Estimated by a model fitted to DFT

According to surrogate HSE06, the Cu_i-Fe_i pair in silicon (remark: shallow levels aren't counted) has a distance of the +1/0 level below the conduction band of 0.22 eV.